Predictions of a model fitted to DFT for known or invented materials

Formula  Symmetry  Case  Functional  Remark  Result
Ga13Ni3Te2  C2/m  -  ML-GGA-PBEsol  -  bulk modulus K 57 GPa
Ag (110)/monolayer GeS contact  -  -  ML-r²SCAN+rVV10 with HSE06 band edges  this method failed a lab check  Schottky barrier to the conduction band 0.79 eV
Zn0.5625Cd0.4375Se/AlAs0.625Sb0.375 on In0.9375Ga0.0625As(110)  -  -  ML-HSE06 with spin–orbit coupling  this method failed a lab check  CBO (AlAs0.625Sb0.375 − Zn0.5625Cd0.4375Se) 0.89 eV
Ti (10-11)/monolayer PdS2 contact  -  -  ML-r²SCAN+rVV10  -  unrelaxed W_sep 7.37 J/m²
amorphous Si0.8Nb0.2O2.1 on Si3Ge  -  -  ML-r²SCAN with hybrid band edges  a learned potential made the glass; this method failed a lab check  conduction-edge offset (barrier for electrons) 1.76 eV
interface between Mo2B and InGaP2 (110)  -  -  ML-r²SCAN  -  interface energy 1.34 J/m²
Se5Sm2Th  Pnma  -  ML-HSE  4f levels left out  estimated band gap 1.72 eV
Rb2InMoF6  Fm-3m  -  ML-r²SCAN+U  -  G 10.9 GPa
PPd3Re2Zr6  Pnma  -  ML-r²SCAN  -  bulk modulus K 159 GPa
Mg2O4V  Imm2  -  ML-r²SCAN  -  estimated band gap 0.61 eV
Cl2NaS4Sb3  Amm2  (100)-oriented surface  ML-r²SCAN+rVV10  -  surface formation energy 0.30 J/m²
Ga (010)/monolayer Bi2Se3 contact  -  -  ML-r²SCAN+rVV10 with HSE06 band edges  this method failed a lab check  Schottky barrier to the conduction band -0.79 eV
amorphous S71Ge17As12  -  -  ML-r²SCAN+D3  a learned potential made the glass  formation energy per atom -0.15 eV/atom
Pd5Be4P  Cmmm  -  ML-r²SCAN  -  E_f -0.49 eV/atom
amorphous ZrO2-Ga2O3-SiO2 (molar ratio 57.3:17:25.7)  -  -  ML-r²SCAN+rVV10  a learned potential made the glass  E-modulus 110 GPa
Mg2O4Si  I-42d  magnesium self-interstitial (Mg_i), in the growth that favours it most  ML-r²SCAN with HSE06 band edges  further charges may be stable  formation energy for EF in the middle of the band gap 1.06 eV
Ag3F7Zn2  I4/mmm  vacant silver site (VAg)  ML-r²SCAN with HSE06 band edges  further charges may be stable  (0/−) defect level above the top of the valence band 1.33 eV
PbCd2S3  P-3m1  (11-20) surface  ML-r²SCAN  -  surface formation energy 0.42 J/m²
CTh  C2/m  -  ML-r²SCAN  -  unscreened plasma frequency 3.24 eV
AlIrO4  Cmmm  (311) surface, from the bulk band edges  ML-r²SCAN+U  -  VBM depth below vacuum 6.59 eV
amorphous Si0.62Y0.29Sc0.09O1.41N0.27  -  -  ML-HSE  a learned potential made the glass  estimated energy gap including band tails 4.80 eV
Li2TiBr6  R-3  -  ML-HSE  -  estimated band gap 2.65 eV
Cr3Ge2  R-3m  (01-12)-oriented surface  ML-r²SCAN  -  work function φ 4.50 eV
CeIr2  Fd-3m  -  ML-r²SCAN  -  estimated band gap 0.00 eV